Surrogate-model predictions

compound & case & functional & binding energy with pair and constituents neutral [eV] \\
\hline
ferroelectric orthorhombic HfO2 & single Be interstitial and the C_O substitutional defect side by side & estimated HSE06 & 4.69 \\